Within ML-r2SCAN+rVV10, orthorhombic GaAt (space group Imm2, #44) is found to have a predicted band gap E_g of 1.01 eV.
Cr2TaC3 (space group Pnma) was studied in ML-DFT-r2SCAN, where its predicted band gap E_g equals 0.00 eV.
Within ML-DFT-r2SCAN, orthorhombic Mg16Cr13Pt6SeN27 (space group P222, #16) is found to have a predicted band gap E_g of 0.00 eV.
monoclinic Li11TiP5 (space group Cm, #8) was studied in ML-DFT-r2SCAN, where its predicted band gap E_g equals 0.92 eV.
YBeB3MoO10 (space group P21) was studied in ML-DFT-r2SCAN, where its predicted band gap E_g equals 3.05 eV.
monoclinic Na2PaNpN4 (space group P2/m, #10) was studied in ML-DFT-r2SCAN, where its predicted band gap E_g equals 0.79 eV.
Within ML-DFT-r2SCAN, orthorhombic Sr3ReN4 (space group Fmm2, #42) is found to have a predicted band gap E_g of 0.00 eV.
orthorhombic BiIn3S6 (space group Pnma, #62) was studied in ML-r2SCAN+rVV10, where its predicted band gap E_g equals 1.92 eV.
cubic SiSn3Pb (space group P-43m, #215) was studied in ML-DFT-r2SCAN, where its predicted band gap E_g equals 0.00 eV.
triclinic AgMnNbO5 (space group P-1, #2) was studied in ML-DFT-r2SCAN, where its predicted band gap E_g equals 1.08 eV.
Within ML-DFT-r2SCAN, orthorhombic Sr2Bi2O7 (space group Imma, #74) is found to have a predicted band gap E_g of 0.79 eV.
Ba2TiO3(O2) (space group P212121) was studied in ML-DFT-r2SCAN, where its predicted band gap E_g equals 3.84 eV.